Estimates from a network trained on simulations for possibly hypothetical materials (not calculations)

ML-r2SCAN meta-GGA run on interface between crystalline IrC and a-ZrO2 (remark: a learned potential made the glass; this method failed a lab check) finished: effective work function = 4.5 eV
ML-r²SCAN+rVV10 run on Pb3GeTe3S (R3m, #160) finished: CBM effective mass = 0.20 m_0
ML-r²SCAN+rVV10 with HSE06 band edges run on R-3m PdCoO2(0001) on P4/nmm WO3(001) (remark: this method failed a lab check) finished: φBn = -0.6 eV
ML-r2SCAN meta-GGA run on Cu3Ga12Al (P4/mmm, #123) finished: formation energy from the elements = 0.1 eV/atom